Approximate values from a learned model (not calculations):

At the ML-r²SCAN+rVV10 with HSE06 band edges level, Cs₂TeCl₆(110) deposited on SiGe(110) shows a ΔEv (film relative to the substrate) of -2.14 eV.